Wherever a method is named below, the value is a machine-learned estimate of what it would give, not a calculation or measurement. Some random noise has been added.

Estimated interfacial work of separation (both surfaces relaxed, impurity retained by the one that binds it more strongly) for the Ag(001)/SrMoO3(110) stack with boron at 0.19 monolayer coverage between the layers (remark: this method has passed no lab check, and failed one on pairs that react) (ML-r2SCAN+rVV10): 1.3 J m⁻².
ML-DFT-HSE06 predicts the binding energy (positive if they attract) (between neutral defects) for a vacancy of Si next to interstitial Cl in Si2N2O (Cmc21) to be 5.4 eV.
Modelling a vacancy of Zn next to interstitial Hf in InGaZnO4 (P2/m, an ordered alloy) with ML-DFT-HSE06, one finds that the pair binding energy (neutral pair from neutral constituents, energy cost of separating the pair) is 8.8 eV.
According to ML-r2SCAN+rVV10, the relaxed adhesion energy (work per area to split the interface, minimized over which surface keeps the impurity) for an interface holding 8.1e14 nitrogen atoms per square centimetre between Ta(110) and YOF(0001) (remark: this method failed a lab check: a work of adhesion's change between two substrates) equals 0.47 J m⁻².
Q: What is the ML-DFT-r2SCAN interface segregation energy (lowest-energy interface site minus semiconductor bulk site) for the GdSi2/Ge(111) interface with sulfur at an interstitial site (remark: an idealized interface)? A: -4.5 eV.
The ML-DFT-r2SCAN number for the bulk-to-interface segregation energy of an extra copper atom between lattice sites at the Zr3Si2/Ge(110) interface (remark: an idealized interface) is -1.6 eV.
For a system consisting of phosphorus at a site normally held by Si at the plane of contact between RhO2 (relaxed from COD 1538934) and Si(110) (remark: an idealized interface), the ML-DFT-r2SCAN interface segregation energy is -0.74 eV.
For the solute segregation energy (energy with the dopant at its preferred interface site less that with it in the semiconductor) of the ZrGe/Si(001) heterointerface hosting the boron-on-Si substitution (remark: an idealized interface), ML-DFT-r2SCAN yields about -1.22 eV.
For a single ruthenium adatom directly beside an adsorbed boron atom in 1L WS2, the ML-DFT-HSE06 defect-pair binding energy (all species neutral, positive for attraction) is about 3.2 eV.
Here the total binding energy for a vacancy decorated with one Sb and two C on adjacent substitutional sites in diamond-cubic Ge (Fd-3m) (remark: all defects neutral) is given by ML-DFT-HSE06 as 1.8 eV.
The trapping energy (energy released when the neutral cluster binds one more neutral interstitial) obtained with ML-DFT-HSE06 for one copper atom in an interstitial position added to the vacancy-dopant cluster SnV in Ge is about 3.15 eV.
ML-DFT-HSE06 | Be on Ge's site next to interstitial B in diamond-cubic Ge (Fd-3m) | binding energy Eb (neutral defects, isolated defects minus complex) | about 1.9 eV
Note on a monovacancy with one Al substituted in its first shell in diamond cubic Si with interstitial chromium attached: interstitial detachment energy (cost of moving the added interstitial far from the cluster, all species neutral) with ML-DFT-HSE06 is 2.8 eV.
